Approximate values from a learned model (not calculations).

When trigonal LiTlS2 (02-21) (P-3m1, no. 164) (from the bulk band edges) is calculated with ML-HSE06 hybrid DFT, the E_vac − E_VBM is 6.17 eV. When monoclinic scandium oxyorthosilicate (102) (P21/c, no. 14) (from the bulk band edges) is calculated with ML-r2SCAN meta-GGA, the E_vac − E_VBM is 7.45 eV. We ran ML-r2SCAN meta-GGA on the (10-1) surface of Rb4Pu2CuF18 (P-1) (from the bulk band edges) and found that its E_vac − E_VBM is 7.52 eV. When monoclinic Mn2Bi2O7 (11-1) (C2/c, no. 15) (from the bulk band edges) is calculated with ML-r2SCAN meta-GGA, the E_vac − E_VBM is 5.52 eV. We ran ML-HSE06 hybrid DFT on triclinic Zn2Ta2O7 (010) (P-1, no. 2) (from the bulk band edges) and found that its E_vac − E_VBM is 8.25 eV. When monoclinic tungsten trioxide (102) (P21/c, no. 14) (from the bulk band edges) is calculated with ML-HSE06 hybrid DFT, the E_vac − E_VBM is 9.56 eV. When triclinic Ni2FeGeO6 (012) (P1, no. 1) (from the bulk band edges) is calculated with ML-r²SCAN+U, the E_vac − E_VBM is 6.66 eV. When rhombohedral Ta2Se2O11 (0001) (R-3m, no. 166) (from the bulk band edges) is calculated with ML-HSE06 hybrid DFT, the E_vac − E_VBM is 10.41 eV. We ran ML-HSE06 hybrid DFT on monoclinic neodymium carbodiimide (110) (C2/m, no. 12) (from the bulk band edges) (remark: 4f levels left out) and found that its E_vac − E_VBM is 6.25 eV. When tetragonal LiBaAgGeS4 (102) (P-421m, no. 113) (from the bulk band edges) is calculated with ML-r²SCAN+rVV10, the E_vac − E_VBM is 5.18 eV. When rhombohedral La4Zr3O12 (11-20) (R-3, no. 148) (from the bulk band edges) is calculated with ML-r2SCAN meta-GGA, the E_vac − E_VBM is 5.28 eV. When tetragonal AgAu2TaTe4 (101) (P-42m, no. 111) (from the bulk band edges) is calculated with ML-HSE06 hybrid DFT, the E_vac − E_VBM is 5.02 eV. We ran ML-HSE06 hybrid DFT on orthorhombic molybdenum oxytrifluoride (001) (Imm2, no. 44) (from the bulk band edges) and found that its E_vac − E_VBM is 8.23 eV. We ran ML-HSE06 hybrid DFT on the (10-14) surface of PbSnO3 (R-3) (from the bulk band edges) and found that its E_vac − E_VBM is 6.57 eV. When the (011) surface of ZnSi2O5 (C2221) (from the bulk band edges) is calculated with ML-HSE06 hybrid DFT, the E_vac − E_VBM is 9.39 eV. We ran ML-HSE06 hybrid DFT on the (111) surface of C18H12Cl2N2O (P-1) (from the bulk band edges) and found that its E_vac − E_VBM is 6.01 eV. We ran ML-HSE06 hybrid DFT on the (01-15) surface of NaScO2 (R-3m) (from the bulk band edges) and found that its E_vac − E_VBM is 5.78 eV. When the (001) surface of Ba3VSnClO7 (P1) (from the bulk band edges) is calculated with ML-HSE06 hybrid DFT, the E_vac − E_VBM is 6.23 eV. We ran ML-HSE06 hybrid DFT on the (112) face of tetragonal potassium tetrafluoroargentate(III) (I4/mcm, no. 140) (from the bulk band edges) and found that its E_vac − E_VBM is 10.02 eV. When tetragonal Ag2FeSnSe4 (001) (I-42m, no. 121) (from the bulk band edges) is calculated with ML-r2SCAN meta-GGA, the E_vac − E_VBM is 4.94 eV. When the (10-1) surface of GaPaO4 (P2/c) (from the bulk band edges) is calculated with ML-r2SCAN meta-GGA, the E_vac − E_VBM is 7.14 eV. We ran ML-HSE06 hybrid DFT on orthorhombic Rb2RuN4 (100) (Pnma, no. 62) (from the bulk band edges) and found that its E_vac − E_VBM is 4.12 eV. We ran ML-HSE06 hybrid DFT on monoclinic C2H4N6O2 (110) (C2/c, no. 15) (from the bulk band edges) and found that its E_vac − E_VBM is 7.37 eV. We ran ML-HSE06 hybrid DFT on the (001) surface of Bi2S3 (Pbcn) (from the bulk band edges) and found that its E_vac − E_VBM is 6.20 eV.